These calculated values have been blurred a little, so none is exact.

Method: approximate HSE06; property: energy of segregation to the interface from within GaAs; structure: O in place of As at the interface of Al0.5Ga0.5As on GaAs(001) (1.56×10¹⁴ per cm²); value: -0.99 eV.
For Al_Y–F_O in bixbyite Y2O3, the pairing energy for Al_Y^{0} + F_O^{+1} ⇌ (Al_Y-F_O)^{+1} (energy released on pairing) at the approximate r2SCAN level of theory is about 0.3 eV.
Note on Cl on O's site next to Zn on Al's site in α-Al2O3 (R-3c): pairing energy for neutral pair from neutral constituents (energy released on pairing) with approximate HSE06 is about 8.1 eV.
The approximate HSE06 prediction for the energy of segregation to the interface from within Si0.75Ge0.25 of Se_Ge or Se_Si at the Si0.75Ge0.25/Si(110) interface (1.19 x 10^14 cm^-2) (remark: the alloy is an ordered stand-in) is 0.04 eV.
For reference, the approximate HSE06 energy of the highest-lying transition state in which the impurity atom moves for vacancy-mediated Mg diffusion on the Zr sublattice in monoclinic ZrO2 (charge state -6) (remark: The guest and the vacancy have formal charges of one sign, so they may repel, and be kept together only by the definition) is about 1.56 eV.
The approximate HSE06 prediction for the pairing energy for Be_Ga^{-1} + Hf_Ga^{+1} ⇌ (Be_Ga-Hf_Ga)^{0} (energy released on pairing) of Be_Ga–Hf_Ga in monoclinic Ga2O3 is 0.7 eV.
Our approximate r2SCAN estimate of the ΔE vs. main interface site (Ge site, atomic layer 1 of Ge) for magnesium occupying Ge or Si lattice sites at the interface of germanium on (110)-oriented silicon (1.59 x 10^14 cm^-2) is about 0.28 eV.
[approximate r2SCAN] The upper limit of the migration energy for three-dimensional diffusion for Cl interstitial migration in 4H-SiC (charge state -1) is about 1.4 eV.
In the approximate HSE06 description of O_C–V_C in 4H-SiC (P63mc), the metastable (+3/+2) triple donor level below the conduction band is about 2.16 eV.
If approximate r²SCAN+rVV10 is used for 1L-Bi2Te3 supported on VS2, the resulting unrelaxed work of separation W_sep is 0.11 J/m^2.
Question: For O_N–O_N in hexagonal BN, what is the pairing energy for O_N^{0} + O_N^{0} ⇌ (O_N-O_N)^{0} (energy released on pairing) in approximate HSE06? Answer: about 2.25 eV.
